Machine-learning estimates, not calculations

compound & space group & system & method & remark & result \\
\hline
monoclinic HfO2 & - & complex of I on the O site and Si replacing a Hf atom & ML-predicted HSE06 & shallow levels aren't counted & depth of the +3/+1 level below the CBM 4.44 eV \\
hexagonal GaN & - & F occupying one N site paired with one As atom in place of a host N atom at nearest-neighbour distance & surrogate HSE06 & shallow levels aren't counted & transition level below conduction band (+2/0) 0.83 eV \\
cubic BN & - & nearest-neighbor pair of K substituting for B and Ca replacing a B atom & estimated HSE06 & shallow levels aren't counted & depth of the +2/+1 level below the CBM 5.3 eV \\
HfSiO4 & I41/amd & As_Hf-Na_Hf complex & ML-estimated HSE06 & shallow levels aren't counted & CBM-referenced depth of ε(0/-2) 5.83 eV \\